Estimated by a model fitted to DFT

Calculations on Fm-3m Co2MnSn(111) on R-3m KPrS2(0001) with surrogate r2SCAN+rVV10 (remark: this method failed a lab check: work of separation) yield an ideal work of separation of 0.57 J/m². Calculations on P63/mmc Co(0001) on I4/mcm Hf2Si(211) with surrogate r2SCAN+rVV10 yield an ideal work of separation of 4.17 J/m².